Ba₉Ca₃MnP₃ in P4/mmm / ML-r²SCAN+rVV10 / universal anisotropy index (5G_V/GR + KV/KR − 6) 0.70
Al₃VRu₃Pt₁₂ in Pmmm / ML-r²SCAN / universal anisotropy index (5G_V/GR + KV/KR − 6) 0.32
Hf₃Pd₁₂Zn in P4/mmm / ML-r²SCAN / universal anisotropy index (5G_V/GR + KV/KR − 6) 0.58
HoCo₃Cu₂ in P6/mmm / ML-r²SCAN / universal anisotropy index (5G_V/GR + KV/KR − 6) 0.147